# Properties predicted by machine learning for materials that may not exist (not first-principles results)

We ran ML-r²SCAN+rVV10 on (Al2O3)0.243(BaO)0.461(SiO2)0.224(B2O3)0.072 glass (remark: a learned potential made the glass) and found that its mass per unit volume is 3.86 g/cc.
When amorphous La60Al34Si6 oxide is calculated with ML-r²SCAN+rVV10 (remark: a learned potential made the glass), the mass per unit volume is 5.23 g/cc.
We ran ML-r²SCAN+rVV10 on Sb13Te51Se36 glass (at.%) (remark: a learned potential made the glass) and found that its mass per unit volume is 5.41 g/cc.
We ran ML-r²SCAN+rVV10 on (B2O3)0.58(Li2O)0.42 glass (remark: a learned potential made the glass) and found that its mass per unit volume is 2.17 g/cc.
When Hf0.38Al0.23Si0.21Nb0.18O0.79N0.79 glass is calculated with ML-r²SCAN+rVV10 (remark: a learned potential made the glass), the mass per unit volume is 6.45 g/cc.
We ran ML-r²SCAN+rVV10 on (SiO2)0.795(In2O3)0.205 glass (remark: a learned potential made the glass) and found that its mass per unit volume is 3.68 g/cc.
We ran ML-r2SCAN meta-GGA on glassy Fe64W15B21 (at.%) (remark: a learned potential made the glass) and found that its mass per unit volume is 9.84 g/cc.
When (Nb2O5)0.53(Bi2O3)0.47 glass is calculated with ML-r²SCAN+rVV10 (remark: a learned potential made the glass), the mass per unit volume is 6.44 g/cc.